Estimated by a model fitted to DFT

AgMg(110) on La2SiO5(−101) (X1 oxyorthosilicate structure) / ML-predicted r²SCAN+rVV10 (remark: this method failed a lab check: a work of adhesion's change between two substrates) / interface separation energy 0.9 J/m2
Mg(10-11) with a cubic TaN(100) overlayer / ML-predicted r²SCAN+rVV10 / work of separation per unit area 1.9 J/m2
Pm-3m SmRh(100) on I4/mcm Co2B(101) / ML-predicted r²SCAN+rVV10 / work of separation per unit area 4.1 J/m2
Ti3AlC(110) with a PrPt2(100) overlayer / ML-predicted r²SCAN+rVV10 / work of separation per unit area 4 J/m2
Ga(010) on HfO2(001) (baddeleyite structure) / ML-predicted r²SCAN+rVV10 (remark: this method failed a lab check: a work of adhesion's change between two substrates) / interface separation energy 1.1 J/m2
MgO(100) with a LaYO3(100) overlayer / ML-predicted r²SCAN+rVV10 / work of separation per unit area 0.9 J/m2
I4/mmm ZrH2(101) on P63mc BeO(10-10) / ML-predicted r²SCAN+rVV10 (remark: this method failed a lab check: work of separation) / work of separation per unit area 0.9 J/m2
MgV2O6(001) with a MgAl2Se4(0001) overlayer / ML-predicted r²SCAN+rVV10 / work of separation per unit area 0.2 J/m2
ZrSiS(001) with a Rh(110) overlayer / ML-predicted r²SCAN+rVV10 / work of separation per unit area 2.2 J/m2
Nb5Se4(100) with a ThNi2(10-10) overlayer / ML-predicted r²SCAN+rVV10 / work of separation per unit area 1.6 J/m2
MoP(10-10) with a FePt(101) overlayer / ML-predicted r²SCAN+rVV10 / work of separation per unit area 3.4 J/m2
Pd(100) with a PdSi(101) overlayer / ML-predicted r²SCAN+rVV10 / work of separation per unit area 3.7 J/m2
Pm-3m ScPt3(111) on Fm-3m Au(111) / ML-predicted r²SCAN+rVV10 / work of separation per unit area 3.3 J/m2
BeO(11-20) with a Ta2Si(211) overlayer / ML-predicted r²SCAN+rVV10 (remark: this method failed a lab check: work of separation) / work of separation per unit area 0.8 J/m2
Ti2AlN(0001) with an YAg(110) overlayer / ML-predicted r²SCAN+rVV10 / work of separation per unit area 3 J/m2
SiO2(001) (I-42d) with a Ca3PN(100) overlayer / ML-predicted r²SCAN+rVV10 / work of separation per unit area 3.2 J/m2
Fm-3m ErSb(100) on Pmmn Cu3Sn(021) / ML-predicted r²SCAN+rVV10 / work of separation per unit area 1.4 J/m2
KHoS2(10-14) with a WP2(111) overlayer / ML-predicted r²SCAN+rVV10 (remark: this method failed a lab check: work of separation) / work of separation per unit area 1 J/m2
fcc Co(100) with a MoSi2(001) overlayer / ML-predicted r²SCAN+rVV10 / work of separation per unit area 4.1 J/m2
BaO(100) with a ZrRu(100) overlayer / ML-predicted r²SCAN+rVV10 (remark: this method failed a lab check: work of separation) / work of separation per unit area 1.3 J/m2
NdGa2(10-12) with a Cu(110) overlayer / ML-predicted r²SCAN+rVV10 / work of separation per unit area 2.6 J/m2
KLaO2(0001) with a Ca2SnO4(101) overlayer / ML-predicted r²SCAN+rVV10 / work of separation per unit area 0.5 J/m2
P21212 Pd7Se4(100) on Pnma HfSi(210) / ML-predicted r²SCAN+rVV10 / work of separation per unit area 3 J/m2
ZrAl3(101) with a MoP(10-11) overlayer / ML-predicted r²SCAN+rVV10 / work of separation per unit area 3.2 J/m2